| formula | symmetry | functional | remark | result |
|---|---|---|---|---|
| Zr$_{3}$NiPd$_{2}$ZnIn$_{2}$ | P4/mmm | ML-r2SCAN | - | largest intraband plasma frequency 4.2 eV |
| DyMnB$_{2}$ | Pnma | ML-r2SCAN | 4f moments left out | magnetization M 0.00 Bohr magnetons per atom |
| AgCuIn2S4 | I-4 | ML-HSE06 | - | estimated smallest direct gap including spin–orbit coupling (SOC) 1.2 eV |
| AlSn$_{21}$Ge$_{10}$Pd$_{6}$ | Pmm2 | ML-r2SCAN | - | mean imaginary part of the interband dielectric function from 800 to 2500 nm 40 |
| Nb$_{2}$Se$_{9}$ | C2/c | ML-r²SCAN+rVV10 | - | elastic stiffness constant C$_{66}$ 11 GPa |
| Ba3Sb5As2 | P63/mmc | ML-r²SCAN+rVV10 | - | volume 34 Å³/atom |
| Sr2VO4I | Pbcm | ML-r2SCAN | - | specific heat capacity at constant volume c$_{V}$ (T = 298 K) 0.39 J/g·K |
| K$_{3}$YP$_{2}$S$_{8}$ | I4$_{1}$/acd | ML-r²SCAN+rVV10 shifted to the HSE06 gap | - | Abbe value 18 |
| MnAlO$_{3}$ | Pna2$_{1}$ | ML-r²SCAN+U | - | vib. free energy (298 K) 62 meV atom⁻¹ |
| Mg$_{6}$Sn$_{3}$S$_{14}$ | P3 | ML-r2SCAN | - | mass per unit volume 3.0 g/cm^3 |
| Ba$_{2}$Rh$_{3}$IrSn$_{4}$ | P-4m2 | ML-r2SCAN | - | K/G 3.2 |
| UPt$_{2}$Se$_{4}$ | P2/m | ML-r2SCAN | - | DFT+SOC formation energy -0.8 eV per atom |